Task: estimate the ML-r²SCAN+rVV10 result for (H3O)2HfF6 (C2/c).
Answer: stiffness matrix element C44 20 GPa

Q: What does ML-DFT-r2SCAN give for BaAlNi3Sn2Pd13 (R-3m)?
A: The tensile modulus is 115 GPa.

Q: What does ML-r²SCAN+rVV10 give for SrY2Se2S2 (P2/m)?
A: The valence band DOS mass is 1.1 m₀.

Task: estimate the ML-DFT-r2SCAN result for Cu3B2Pt3 (R-3m).
Answer: R at λ = 633 nm 56 %